Estimated by a model fitted to DFT

W5Si3(110) (I4/mcm)/Be(0001) (P63/mmc) by ML-predicted r2SCAN+rVV10 → work of separation 3.99 J/m²
P4/mmm MnIr(110) on Ibam Ba2ZnSb2(011) by ML-predicted r2SCAN+rVV10 (remark: this method failed a lab check: work of separation) → work of separation 2.1 J/m²
Bi(01-12) (R-3m)/Zr2Ni(110) (I4/mcm) by ML-predicted r2SCAN+rVV10 → work of separation 2.46 J/m²
DyCl3(001) (Cmcm)/PrOI(001) (P4/nmm) by ML-predicted r2SCAN+rVV10 → work of separation 0.27 J/m²
Pm-3m YZn(100) on P-3m1 HfTe2(0001) by ML-predicted r2SCAN+rVV10 → work of separation 1.68 J/m²
Ti2N(110) with a Ru(0001) overlayer by ML-predicted r2SCAN+rVV10 (remark: this method has passed no lab check, and failed one on pairs that react) → work of separation 3.95 J/m²
Mo2C(111) with a Ce(001) overlayer by ML-predicted r2SCAN+rVV10 (remark: this method has passed no lab check, and failed one on pairs that react) → work of separation 3.72 J/m²
Cr(100) (Im-3m)/Ca2Si(100) (Pnma) by ML-predicted r2SCAN+rVV10 (remark: this method failed a lab check: work of separation) → work of separation 1.35 J/m²
Mg(10-11) (P63/mmc)/HfN(100) (Fm-3m) by ML-predicted r2SCAN+rVV10 → work of separation 1.31 J/m²
MgWO4(−111) with a NiAl(110) overlayer by ML-predicted r2SCAN+rVV10 (remark: this method failed a lab check: a work of adhesion's change between two substrates) → work of separation 0.93 J/m²
CdZnTe2(100) (P-4m2) [zincblende (110)]/FeSi(100) (P213) by ML-predicted r2SCAN+rVV10 → work of separation 1.18 J/m²
NaHoS2(0001) (R-3m)/TiO2(101) (I41/amd) by ML-predicted r2SCAN+rVV10 → work of separation 0.51 J/m²
Cr2AlC(0001) (P63/mmc)/GeSb2Te4(0001) (R-3m) by ML-predicted r2SCAN+rVV10 (remark: this method failed a lab check: work of separation) → work of separation 2.13 J/m²
Ccce AuSn4(001) on I4/mmm In(001) by ML-predicted r2SCAN+rVV10 → work of separation 0.97 J/m²
Cmcm ZrTe5(010) on Cmcm BaZnOS(110) by ML-predicted r2SCAN+rVV10 (remark: this method failed a lab check: work of separation) → work of separation 0.42 J/m²
CuPN2(110) (I-42d)/FeSi2(110) (Cmce) by ML-predicted r2SCAN+rVV10 → work of separation 2.46 J/m²